# Neural-network predictions for materials that may not exist

crystal & symmetry & method & modulus of rigidity [GPa] \\
\hline
LaRh$_{3}$Sb$_{2}$ & C2/m, No. 12 & ML-r2SCAN & 51 \\
Mn$_{3}$Pd$_{4}$Al & Pmmm, No. 47 & ML-r2SCAN & 67 \\
La$_{4}$AuTeS$_{2}$ & P2/m, No. 10 & ML-r2SCAN & 28.7 \\
BaSrZrO$_{4}$ & P1, No. 1 & ML-r2SCAN & 61 \\
Fe2SmSi2 & I4/mmm & ML-r2SCAN & 73 \\
Mn$_{2}$TeAl & P1, No. 1 & ML-PBEsol & 28.6 \\
KAlCu$_{2}$PtS$_{5}$ & P1, No. 1 & ML-r2SCAN+rVV10 & 16.2 \\
Mg$_{3}$Au$_{4}$Al$_{4}$ & Immm, No. 71 & ML-r2SCAN+rVV10 & 29.7 \\
Cu$_{2}$MgSiO$_{5}$ & C2/m, No. 12 & ML-r2SCAN+U & 56 \\
Y$_{2}$CuIr$_{3}$ & Imma, No. 74 & ML-r2SCAN & 62 \\
Sc$_{3}$ZrC$_{3}$ & I4$_{1}$32, No. 214 & ML-PBEsol & 92 \\
Hf$_{2}$Mg$_{2}$Zn$_{8}$Mo$_{3}$W & P$\bar{4}$m2, No. 115 & ML-r2SCAN & 72 \\